| compound | symmetry | system | theory | remark | result |
|---|---|---|---|---|---|
| C (111) (diamond structure)/Zn (0001) interface | - | - | ML-r2SCAN+rVV10 with HSE06 band edges | - | electron Schottky barrier 3.74 eV |
| ZnInRhO4 | Imma | - | ML-HSE06 hybrid DFT | - | ε_∞ 4.63 |
| NaRuO(AsO4) | C2/c | - | ML-r2SCAN meta-GGA | - | formation energy from the elements -1.45 eV atom⁻¹ |
| Nb₃S | P4/nmm | - | ML-r2SCAN+rVV10 | - | predicted band gap 0.00 eV |
| Tl₂V₆Te₃N₃O₂₁ | C2/m | - | ML-r2SCAN meta-GGA | - | electron effective mass 7.3 mₑ |
| Mg₂GaO₂(TlO₃) | Pbam | - | ML-r2SCAN meta-GGA | without LO-TO splitting | highest optical phonon frequency at Γ 685 cm^-1 |
| cubic LaPd₃ (100) covered by hexagonal NbSe₂ (0001), fit 2 | - | - | ML-r2SCAN+rVV10 | this method failed a lab check | work of separation 2.02 J/m² |
| CsNa2TlBr4 | Cmcm | - | ML-r2SCAN+rVV10 | - | formation energy from the elements -1.62 eV atom⁻¹ |
| glassy Zn₃₆.₅Si₅.₅B₄.₂O₅₃.₈ | - | - | ML-r2SCAN meta-GGA | a learned potential made the glass | dielectric constant κ (static) 10.5 |
| VH2 on AlN(10-10) | - | - | ML-r2SCAN with HSE06 band edges | this method failed a lab check | electron Schottky barrier 2.42 eV |
| Na₂GeNbSi₂O₈(PO₄) | Cc | - | ML-PBE0 | - | ε_∞ 2.80 |
| RbPb(112) slab | I4₁/acd | from the bulk band edges | ML-r2SCAN meta-GGA | - | E_vac − E_VBM 2.28 eV |
| interface between YB₂ and CdS (0001) | - | - | ML-r2SCAN meta-GGA | - | specific interface energy γ_i -1.10 J/m² |
| FeNbSe4 | I41md | - | ML-DD-RSH-CAM with spin-orbit coupling | - | predicted band gap 0.35 eV |
| Sr₂AuIn₃ | Cm | - | ML-r2SCAN meta-GGA | - | shear modulus 24.3 GPa |
| La in Mo at 600 K | - | - | ML-r2SCAN meta-GGA | - | segregation free energy at grain boundaries (ΔF_seg) -2.16 eV |
| InOCl(112̄0) slab | R3m | - | ML-r2SCAN meta-GGA | - | E_vac − E_VBM 7.32 eV |
| Hf9Cu6BiO23 | I4/mmm | (118) surface | ML-r2SCAN meta-GGA | - | electron work function 4.72 eV |
| RhGe₂ | I4/mcm | V_Rh migration, path: the easiest | ML-r2SCAN on a learned potential's paths | - | diffusion energy barrier 1.65 eV |
| Mg₂Zn₃In₃Ga₅Se₁₇ | I4/m | - | ML-TASK | - | predicted band gap 2.33 eV |
| tetragonal GeO₂ (100) contacted by tetragonal Sn (101) | - | - | ML-r2SCAN+rVV10 with HSE06 band edges | this method failed a lab check | electron Schottky barrier -0.14 eV |
| Pd₆AgAu(212) slab | P4/mmm | - | ML-r2SCAN meta-GGA | - | electron work function 5.03 eV |
| InAlP (12.5% In)/Al₀.₄₃₇₅Ga₀.₅₆₂₅As₀.₁₈₇₅P₀.₈₁₂₅ heterostructure (substrate: GaAs(001)) | - | - | ML-HSE06 + SOC | this method failed a lab check | ΔE_v (In₀.₁₂₅Al₀.₈₇₅P relative to Al₀.₄₃₇₅Ga₀.₅₆₂₅As₀.₁₈₇₅P₀.₈₁₂₅) -0.37 eV |
| Sr₇CaAlAg₁₅Pd₇ | I4̄2m | - | ML-r2SCAN meta-GGA | - | ω_p 3.49 eV |
| AgCrTe₂O₈ | P1̄ | - | ML-r2SCAN+U | - | m_h 7.3 mₑ |
| La12Gd8In5Pt10 | P-62m | (11-20) surface | ML-r2SCAN meta-GGA | - | electron work function 2.94 eV |
| Pb₂Cu(0001) slab | R3̄m | - | ML-r2SCAN+rVV10 | - | electron work function 3.88 eV |
| bilayer AlPSe4 | - | - | ML-r2SCAN+rVV10 | this method failed a lab check | work of separation 0.225 J/m² |
| AgPt₂Pd₃Sb₄Te₈ | P3̄ | - | ML-r2SCAN+rVV10 | - | shear modulus 35.1 GPa |
| glassy Zr₁₂.₇Ta₈.₉Hf₅.₇Ti₄.₅O₆₈.₂ | - | - | ML-r2SCAN meta-GGA | a learned potential made the glass | dielectric constant κ (static) 21.6 |
| glassy Zr₁₇.₄Nb₁₃.₇O₆₈.₉ | - | - | ML-r2SCAN meta-GGA | a learned potential made the glass | dielectric constant κ (static) 23.5 |
| CaRh₂Ga(110) slab | Fm3̄m | - | ML-r2SCAN meta-GGA | - | electron work function 3.32 eV |